Compound & Space group & Case & Functional & Remark & Result \\
\hline
a-Zn$_{0.52}$Al$_{0.43}$In$_{0.05}$O$_{1.24}$ & - & - & ML-r2SCAN+rVV10 & a learned potential made the glass & formation energy E$_{f}$ -2.35 eV/atom \\
C$_{36}$H$_{36}$Hf$_{2}$O$_{3}$Zn & No. 5 & - & ML-r2SCAN+rVV10 & - & electron band mass 10.9 m_e \\
amorphous As43Al41Y16 oxynitride with 7% N & - & - & ML-HSE06 & a learned potential made the glass & estimated gap with tail states 4.44 eV \\
AlCrGeIr & P4/nmm & - & ML-r2SCAN & - & estimated VBM–CBM gap 0.00 eV \\
CaZn$_{2}$O$_{3}$ & No. 71 & (105) surface plane, from the bulk band edges & ML-r2SCAN & - & valence band maximum below the vacuum level 4.79 eV \\
CaZrSi$_{2}$O$_{7}$ & No. 5 & Li$_{O}$ & ML-r2SCAN with HSE06 band edges & further charges may be stable & transition level ε(0/+) measured from the VBM 5.16 eV \\
NbPdCu & No. 129 & - & ML-r2SCAN & - & heat of formation -0.17 eV/atom \\
a-Zr$_{0.59}$La$_{0.19}$Al$_{0.17}$Si$_{0.05}$O$_{1.82}$ & - & - & ML-r2SCAN+rVV10 & a learned potential made the glass & tensile modulus 120 GPa \\
Mg$_{2}$Ga$_{2}$O$_{5}$ & No. 164 & (0001) surface plane & ML-r2SCAN & - & surface energy 0.15 J/m2 \\
ordered Cd$_{0.75}$Zn$_{0.25}$Te & No. 121 & H$_{i}$ & an ML model of the study of a defect (r2SCAN, against HSE06's band edges) & further charges may be stable & defect formation energy (DFE) with E$_{F}$ at the center of the band gap, under defect-favoring growth conditions 1.98 eV \\
hexagonal SrPd$_{5}$(0001) on a L12-ordered CuAu$_{3}$(100) substrate & - & - & ML-r2SCAN+rVV10 & this method failed a lab check & work of separation (WoS) 3.36 J/m2 \\
Zr$_{5}$Bi$_{3}$S & No. 193 & - & ML-HSE06 & - & estimated VBM–CBM gap 0.00 eV \\
AlGaAs (43.75% Al)/Zn$_{0.625}$Cd$_{0.375}$S$_{0.5}$Te$_{0.5}$ heterojunction, coherently strained to (001)-oriented GaP & - & - & ML-HSE06+SOC & this method failed a lab check & valence-band offset (first layer minus the second layer) 0.08 eV \\
LaGeBO$_{5}$ stillwellite & No. 144 & H$_{i}$ & ML-r2SCAN with HSE06 band edges & further charges may be stable & transition level ε(-/0) measured from the VBM 3.71 eV \\
Y5Al3 & I4/mcm & - & ML-r2SCAN & - & plasma frequency 1.81 eV \\
BiAsSe$_{3}$ & No. 160 & migration of the Bi vacancy, ion charge: 2, path: the easiest & ML-HSE06 on a learned potential's paths & - & diffusion barrier 1.14 eV \\
thio-LISICON Li$_{4}$GeS$_{4}$ & - & - & ML-r2SCAN & without LO-TO splitting & top zone-centre optical mode 466 cm^-1 \\
Li$_{2}$Al$_{6}$ZnGe$_{6}$O$_{21}$ & No. 2 & - & ML-r2SCAN & without LO-TO splitting & top zone-centre optical mode 897 cm^-1 \\
SrCu$_{2}$O$_{4}$ & No. 88 & Sr–Cu antisite pair, charge: 0 & ML-r2SCAN & - & formation energy of a close antisite pair 4.79 eV \\
Tl$_{3}$S$_{2}$ & No. 6 & (11-2) surface plane & ML-r2SCAN+rVV10 & - & surface energy 0.34 J/m2 \\
a-Ge$_{0.37}$As$_{0.34}$Si$_{0.29}$ & - & - & an ML model of a learned potential & - & dens. 4.41 g/cc \\
rhombohedral Cs11CeBi5Te9Se6 & R3m & - & ML-r2SCAN+rVV10 & - & hole effective mass 2.01 m_e \\
ScCu2Ni8Pd & F-43m & (111) surface & an ML model of the study of adsorption in HSE06+D4 (starting from r2SCAN's structures) & - & ΔE$_{ads}$ of S (HSE06-D4) -2.69 eV \\
Li3CaO4 & Pmn21 & - & ML-HSE06 & - & heat of formation -1.72 eV/atom \\